| compound | space group | case | method | remark | result |
|---|---|---|---|---|---|
| orthorhombic BaCuScS3 | Cmcm, orthorhombic | Zr-on-Sc substitution | ML-HSE06 | further charges may be stable | donor level (1+/0) above E_v 1.59 eV |
| orthorhombic V5Be6 | Cmmm, orthorhombic | - | ML-r2SCAN, quasi-harmonic to first order | - | r2SCAN-calculated average linear thermal expansivity at T = 300 K 7.8 ×10⁻⁶ K⁻¹ |
| amorphous Zr0.3Ti0.7O2 on top of SiGe | - | - | ML-r2SCAN with hybrid band edges | a learned potential made the glass; this method failed a lab check | conduction band step from SiGe to Ti0.7Zr0.3O2 0.64 eV |
| tetragonal AgAlS2(101)/cubic CdTe(100) junction | - | - | ML-r2SCAN+rVV10 | this method failed a lab check | interfacial work of separation 0.57 J/m2 |
| tetragonal Zr6Al2NiPt3C2 | P4/mmm, tetragonal | - | ML-r2SCAN | - | shear modulus of elasticity 80 GPa |
| monoclinic Ce8PuHfS20 | C2/m, monoclinic | - | ML-HSE06 | - | estimated electronic band gap 1.47 eV |
| tetragonal Fe2CoRh5 | I4/mmm, tetragonal | - | ML-r2SCAN | - | plasma energy 5.24 eV |
| tetragonal InGaSb2(100) [zincblende (110)]/monoclinic HfZrO4(102) [ferroelectric hafnia (210)] junction | - | - | ML-r2SCAN+rVV10 | this method failed a lab check | interfacial work of separation 0.66 J/m2 |
| orthorhombic zinc metaborate | Imma, orthorhombic | neutral Zn monovacancy, μ_Zn at the Zn-rich limit | ML-r2SCAN | - | formation enthalpy 5.46 eV |
| rhombohedral CdGaPS | R3m, rhombohedral | - | ML-HSE06 with spin-orbit coupling where it matters, averaged at 300 K, over all directions | - | average hole effective mass (HSE06) 0.51 m0 |
| monoclinic CaCo2O4 | P21/m, monoclinic | neutral Ca monovacancy, μ_Ca at the Ca-rich limit | ML-r2SCAN | - | formation enthalpy 8.10 eV |
| monoclinic AgGa5Te8 | C2, monoclinic | - | ML-r2SCAN+rVV10 | - | ΔE_f -0.35 eV/atom |